Values estimated by a neural network for possibly hypothetical materials (not first-principles results).

ML-r²SCAN with HSE06's shift run on melt-quenched amorphous Zr0.77La0.23O1.885 (remark: a learned potential made the glass; this method failed a lab check) finished: predicted E_Tauc = 5.2 eV
ML-r²SCAN with HSE06's shift run on melt-quenched amorphous Al0.33Hf0.27La0.26Ta0.14O1.775 (remark: a learned potential made the glass; this method failed a lab check) finished: predicted E_Tauc = 5.3 eV
ML-r²SCAN with HSE06's shift run on melt-quenched amorphous As32Ge31Nb26Sb11 (remark: a learned potential made the glass; this method failed a lab check) finished: predicted E_Tauc = 1.5 eV
ML-r²SCAN with HSE06's shift run on melt-quenched amorphous W0.88Si0.12O2.88 (remark: a learned potential made the glass; this method failed a lab check) finished: predicted E_Tauc = 4.0 eV